Estimates, from a fitted model

Columns: ML-estimated lattice thermal conductivity [W/m·K]; ML-estimated volume per atom [Å³]
Ce0.6825Sr0.2275Fe4Sb11.97, 1.43, 22.4
TiCdNi2Sb2, 2.70, 18.49
YTa6Te8, 2.35, 25.2
Nb0.81Ru0.01Co0.99Sb, 4.06, 17.83
Sb3Se2Au, 0.72, 26.4
LuNi0.89Ru0.11Sb, 3.68, 20.2
P-1 La6GeI10, 0.80, 40.3
R3 SnP2Se3O3, 1.17, 21.4
ScBe2Dy2, 7.5, 20.7
MoAuSn, 2.77, 19.24
MgReSeO, 5.6, 15.90
K9Tl2PtSn3, 0.347, 38.8
Na4Mn2As3, 1.87, 22.4
K1.9Cs0.1C2O4, 1.43, 14.72
GeBiTe3, 0.73, 32.2
P-62m Zr6CuSb2, 7.3, 21.5
MgTi(CoSb)2, 3.53, 17.74
NiSnP, 5.5, 16.38
P-3m1 Na2CeP2, 2.75, 24.1
SiTe3Nb, 2.30, 27.3
Cu2Ga0.04Ge0.96Se3, 2.21, 21.7
Pb0.43Sn0.57S, 0.69, 25.1
Pa-3 Co0.99Ir0.01Sb2, 5.3, 20.0
Sm2Ni2Mg, 3.29, 21.3